## Ca5In3 (I4/mcm, No. 140)
ML-r2SCAN results
electrical resistivity at 300 K: 68 μΩ cm